| compound | symmetry | theory | predicted E_gap [eV] |
|---|---|---|---|
| Al₂HfS₅ | #160 | ML-r²SCAN+rVV10 | 1.14 |
| Cu₁₃Ni₄VO₁₈ | #12 | ML-r²SCAN+U | 0.40 |
| Sr₂AuZn₇ | #115 | ML-r2SCAN meta-GGA | 0.00 |
| CuNb2O6 | P21/c | ML-r2SCAN meta-GGA | 1.18 |
| Li(CF3SO3)2·6H2O | P-1 | ML-r²SCAN+U+rVV10 | 5.36 |
| Pb₂ZnTeO₆ | #146 | ML-r²SCAN+U | 3.00 |
| AuY₃O₄ | #47 | ML-r2SCAN meta-GGA | 0.46 |
| K₇Th₂IBr₁₆ | #122 | ML-r²SCAN+rVV10 | 2.37 |
| La₁₄Gd₂MgAl | #186 | ML-r2SCAN meta-GGA | 0.00 |
| Si₉O₄N₆ | #8 | ML-r2SCAN meta-GGA | 1.59 |
| Mn₃Ga₂Fe₁₅B₁₀ | #3 | ML-r2SCAN meta-GGA | 0.00 |
| Sc3Ni6Zn2 | P4332 | ML-r2SCAN meta-GGA | 0.00 |
| Cu₃Co₅NiAlGe₂ | #9 | ML-r2SCAN meta-GGA | 0.00 |
| PaPt2Al | P63/mmc | ML-r2SCAN meta-GGA | 0.00 |
| Hg₂TlI | #139 | ML-r²SCAN+rVV10 | 0.00 |
| Mg₂Al₂O₅ | #46 | ML-r²SCAN+rVV10 | 4.36 |
| Rh₄GaZn₃ | #6 | ML-r2SCAN meta-GGA | 0.00 |
| ScTi₅C₆ | #12 | ML-DFT (PBEsol) | 0.00 |
| RbNa₁₁Rh₆F₃₆ | #150 | ML-r2SCAN meta-GGA | 0.35 |
| W₁₇H₂₀I₂O | #4 | ML-r²SCAN+rVV10 | 0.52 |
| Sr₄SiNi₂W₃O₁₅ | #7 | ML-r2SCAN meta-GGA | 0.22 |
| Mn₅Cr₄Cu₃PdO₁₅ | #166 | ML-r²SCAN+U | 0.57 |
| TiTa2S9 | P21/m | ML-r²SCAN+rVV10 | 0.00 |
| CaLa₃Mg₈P₈ | #28 | ML-r2SCAN meta-GGA | 0.00 |